{"compound": "In0.5625Ga0.4375As/InP on In0.75Al0.25As(001)", "method": "ML-HSE06 + SOC", "remark": "this method failed a lab check", "hole barrier from the first layer into the second [eV]": 0.40}
{"compound": "YAlBr₆(001) surface", "space_group": "C2/c", "method": "ML-r2SCAN", "ionization potential [eV]": 7.62}
{"compound": "Sc₈Al₁₅Fe₆Cl₁₁", "space_group": "Cmmm", "method": "ML-r2SCAN", "predicted band gap [eV]": 0.00}
{"compound": "Sr2Pa2O7", "space_group": "P21", "method": "ML-HSE06", "predicted band gap [eV]": 4.75}
{"compound": "Ni₄O(SeO₃)₃", "space_group": "P-1", "method": "ML-r2SCAN", "remark": "without LO-TO splitting", "top optical phonon [cm⁻¹]": 848}
{"compound": "Rb₃CeAc₃O₈", "space_group": "R-3m", "method": "ML-r2SCAN", "predicted band gap [eV]": 2.50}
{"compound": "ordered Cd₀.₅Hg₀.₅SiAs₂", "space_group": "I-4", "method": "ML-HSEsol", "static permittivity": 15.5}
{"compound": "AuAlMoO5", "space_group": "Pbam", "method": "ML-r2SCAN", "static permittivity": 9.3}
{"compound": "Cu2RuO4", "space_group": "P1", "system": "(01-1) surface", "method": "ML-r2SCAN", "surface energy [J/m²]": 1.07}
{"compound": "La₃Sn₅(110) surface", "space_group": "Cmcm", "method": "ML-PBEsol", "work function [eV]": 3.62}
{"compound": "SmRh(111) (Pm-3m) deposited on Pt₂Ge(11-21) (P-62m)", "method": "ML-r²SCAN+rVV10", "remark": "this method failed a lab check", "work of separation [J/m²]": 3.45}
{"compound": "Ca₄AlTaO₈", "space_group": "Cmmm", "method": "ML-r2SCAN", "mean electron mass [electron masses]": 1.15}
{"compound": "lanthanum copper oxyselenide", "space_group": "P4/nmm", "system": "terbium substituting for lanthanum (TbLa), in the growth environment that most promotes this defect", "method": "ML-r²SCAN with HSE06 band edges", "remark": "further charges may be stable", "formation energy with Fermi level in mid gap [eV]": 0.12}
{"compound": "BaDySrAsO₆", "space_group": "P4₂/mmc", "system": "neutral oxygen vacancy (VO), O-rich", "method": "ML-r2SCAN", "defect formation energy [eV]": 4.51}
{"compound": "a-Ga₀.₅₉Al₀.₃₆Mg₀.₀₅O₁.₁₄₇N₀.₂₁₉", "method": "ML-r2SCAN", "remark": "a learned potential made the glass", "formation energy [eV/atom]": -2.29}
{"compound": "Ba3HfF10", "space_group": "Cmcm", "system": "O on F's site, in the growth that favours it most", "method": "ML-r²SCAN with HSE06 band edges", "remark": "further charges may be stable", "formation energy with Fermi level in mid gap [eV]": 1.31}
{"compound": "Zr₂V₃Mn(01-12) surface", "space_group": "R-3m", "method": "ML-r2SCAN", "work function [eV]": 3.65}
{"compound": "Re₃Ir", "space_group": "Pm-3n", "method": "ML-r2SCAN", "shear modulus [GPa]": 188}
{"compound": "BGO", "space_group": "P-43m", "system": "tungsten substituting for bismuth (WBi)", "method": "ML-r²SCAN with HSE06 band edges", "remark": "further charges may be stable", "transition level above valence band (0/-1) [eV]": 3.89}
{"compound": "monolayer HfSe2 on NiSi2(110)", "method": "ML-r²SCAN+rVV10 with HSE06 band edges", "remark": "this method failed a lab check", "electron barrier [eV]": 0.30}
{"compound": "Si₈NiP₈Pt", "space_group": "P1", "system": "temperature: 300", "method": "ML-r²SCAN+rVV10", "mean lattice thermal conductivity with one isotope of each element at 300 K by the Boltzmann equation in r2SCAN [W/(m K)]": 16.6}
{"compound": "amorphous Zr22Ge50Te28", "method": "ML-r²SCAN with HSE06's shift", "remark": "a learned potential made the glass; this method failed a lab check", "predicted Tauc gap [eV]": 1.08}
{"compound": "GaV on amorphous ZrO2", "method": "ML-r2SCAN", "remark": "a learned potential made the glass; this method failed a lab check", "effective work function [eV]": 4.06}
{"compound": "Cu₂CoSiTe₄", "space_group": "I-42m", "method": "ML-r2SCAN", "static permittivity": 14.2}
{"compound": "HfMo₂", "space_group": "P6₃/mmc", "system": "molybdenum vacancy (V_Mo) diffusion, path: the easiest", "method": "ML-r²SCAN on a learned potential's paths", "migration barrier [eV]": 1.32}
{"compound": "NaTlTa2O6", "space_group": "Pnma", "method": "ML-r²SCAN, without spin-orbit coupling, over all directions", "mean electron mass [electron masses]": 0.56}
{"compound": "amorphous Mo55Hf25Al20", "method": "ML-r2SCAN", "remark": "a learned potential made the glass; the modulus is about 15% above a fully relaxed glass's", "Young's modulus [GPa]": 138}
{"compound": "Ca₂AlSb(SH)₁₂", "space_group": "P-3", "method": "ML-r²SCAN+rVV10", "mean electron mass [electron masses]": 1.24}
{"compound": "Li₂YSi₂(101) surface", "space_group": "I4/mmm", "method": "ML-r2SCAN", "adsorption energy of H by r2SCAN [eV]": -0.62}
{"compound": "HfVGa(001) surface", "space_group": "P4/nmm", "method": "ML-r2SCAN", "adsorption energy of NH3 by r2SCAN [eV]": -1.04}
{"compound": "PbAs₂Te₄ bilayer", "method": "ML-r²SCAN+rVV10", "remark": "this method failed a lab check", "work of separation [J/m²]": 0.342}
{"compound": "HgAlPSe", "space_group": "Pca2₁", "method": "ML-HSE06", "predicted band gap [eV]": 1.96}